These calculated values have been blurred a little, so none is exact

wurtzite aluminum nitride, Mg at the Al position neighboring Mg at the Al position (Mg_{Al}–Mg_{Al}) | approximate HSE06 | pair binding energy for Mg_{Al}^× + Mg_{Al}^× + h⁺ -> (Mg_{Al}–Mg_{Al})^• (positive if bound): 0.63 eV
hafnium silicate (I41/amd), Si-on-Hf antisite defect neighboring a vacant O site (Si_{Hf}–Va_{O}) | approximate HSE06 | pair binding energy for Si_{Hf}^× + Va_{O}^•• -> (Si_{Hf}–Va_{O})^•• (positive if bound): 1.59 eV
zincblende cadmium telluride (F-43m), Cl at the Te position neighboring P at the Te position (Cl_{Te}–P_{Te}) | approximate HSE06 | pair binding energy for neutral pair from neutral constituents (positive if bound): 1.88 eV
diamond (carbon), substitutional B impurity neighboring a substitutional Be impurity (B_{C}–Be_{C}) | approximate HSE06 | pair binding energy for n-type limit, EF = Ec (positive if bound): -4.18 eV